Estimated by a model fitted to DFT

- Pm-3m TbMg(100)/P6/mmm ZrB2(0001) interface: ML-estimated r2SCAN+rVV10 work per unit area to separate the interface into two free surfaces 4 J/m2
- C-terminated WC(0001)–Ce(111) interface: ML-estimated r2SCAN+rVV10 (remark: this method has passed no lab check, and failed one on pairs that react) reversible work per unit area to separate the interface into two free surfaces 6.2 J/m2
- P-62m TaN(10-10)/P-3m1 Nd2O3(0001) interface: ML-estimated r2SCAN+rVV10 (remark: this method failed a lab check: work of separation) work per unit area to separate the interface into two free surfaces 2.4 J/m2
- R-3 TiNb3O6(10-11)/I-42d ZnGeP2(110) interface: ML-estimated r2SCAN+rVV10 work per unit area to separate the interface into two free surfaces 1.2 J/m2
- P-3m1 PtS2(0001)/P-3m1 MgBe2N2(0001) interface: ML-estimated r2SCAN+rVV10 work per unit area to separate the interface into two free surfaces 0.4 J/m2
- P63/mmc Cr2AlC(0001) on I4/mmm MoSi2(101): ML-estimated r2SCAN+rVV10 work per unit area to separate the interface into two free surfaces 4.6 J/m2
- I4_1md TaAs(103)/Fm-3m LaSb(100) interface: ML-estimated r2SCAN+rVV10 work per unit area to separate the interface into two free surfaces 1 J/m2
- Cmcm Fe3Al2Si4(010)/Fd-3m Y2Ti2O7(110) interface: ML-estimated r2SCAN+rVV10 (remark: this method failed a lab check: work of separation) work per unit area to separate the interface into two free surfaces 1.9 J/m2
- Pm-3m NbRh3(110) on Pnma Sb2Se3(101): ML-estimated r2SCAN+rVV10 (remark: this method failed a lab check: work of separation) work per unit area to separate the interface into two free surfaces 2.6 J/m2
- I4/mcm V5Si3(101) on Pnma YFeO3(110): ML-estimated r2SCAN+rVV10 (remark: this method failed a lab check: work of separation) work per unit area to separate the interface into two free surfaces 2.9 J/m2
- P4/mbm Nb3B2(110)/Fddd TiGe2(010) interface: ML-estimated r2SCAN+rVV10 work per unit area to separate the interface into two free surfaces 3.4 J/m2
- P6_3/mmc Ti2GaN(0001)/P6_3/mmc K3As(0001) interface: ML-estimated r2SCAN+rVV10 (remark: this method failed a lab check: work of separation) work per unit area to separate the interface into two free surfaces 0.9 J/m2
- Pnma MoGe2(101)/Fm-3m Pt(111) interface: ML-estimated r2SCAN+rVV10 work per unit area to separate the interface into two free surfaces 3.9 J/m2
- Pm-3m TbMg(110) on Im-3m Nb(110): ML-estimated r2SCAN+rVV10 work per unit area to separate the interface into two free surfaces 2.7 J/m2
- Fm-3m ZrB12(111) on Fm-3m ScS(100): ML-estimated r2SCAN+rVV10 work per unit area to separate the interface into two free surfaces 3.1 J/m2
- I-42d CuGaS2(101)/F-43m ZnSe(110) interface: ML-estimated r2SCAN+rVV10 work per unit area to separate the interface into two free surfaces 0.6 J/m2
- P4/mmm NbIr(100)/Pm-3m CoGa(110) interface: ML-estimated r2SCAN+rVV10 work per unit area to separate the interface into two free surfaces 4.6 J/m2
- Pm-3m ZrRu(111)/R-3m RbSmO2(0001) interface: ML-estimated r2SCAN+rVV10 (remark: this method failed a lab check: work of separation) work per unit area to separate the interface into two free surfaces 0.6 J/m2
- Fd-3m YRh2(111)/P-6m2 ZrTe(10-11) interface: ML-estimated r2SCAN+rVV10 work per unit area to separate the interface into two free surfaces 2.8 J/m2
- P4/mmm TiAlN2(110) [rock salt (100)]/F-43m TiPtGe(100) interface: ML-estimated r2SCAN+rVV10 (remark: this method failed a lab check: work of separation) work per unit area to separate the interface into two free surfaces 1.9 J/m2
- R-3m RbYS2(11-20)/Pnma MoO3(100) interface: ML-estimated r2SCAN+rVV10 work per unit area to separate the interface into two free surfaces 0.5 J/m2
- P63/mmc Co(0001) on I-42d CuAlS2(101): ML-estimated r2SCAN+rVV10 (remark: this method failed a lab check: work of separation) work per unit area to separate the interface into two free surfaces 1.6 J/m2
- Pm-3n Nb3Te(111)/P6_3mc Ru7B3(0001) interface: ML-estimated r2SCAN+rVV10 work per unit area to separate the interface into two free surfaces 5.3 J/m2
- P6_3/mmc PtSn(10-10)/P4/mmm CuAu(001) interface: ML-estimated r2SCAN+rVV10 work per unit area to separate the interface into two free surfaces 2.5 J/m2